Surrogate-model predictions

{"formula": "monoclinic MoO2(100)/Ti2O3(01-12)", "xc": "estimated r2SCAN+rVV10", "work of separation [J/m²]": 3.46}
{"formula": "Er(10-10)/LaRh2(100)", "xc": "estimated r2SCAN+rVV10", "work of separation [J/m²]": 3.47}
{"formula": "Fm-3m SrTe(100) on P42/mnm MgTa2O6(100)", "xc": "estimated r2SCAN+rVV10", "work of separation [J/m²]": 0.8}
{"formula": "Sn(100)/CdZnTe2(100) [zincblende (110)]", "xc": "estimated r2SCAN+rVV10", "remark": "this method failed a lab check: work of separation", "work of separation [J/m²]": 0.5}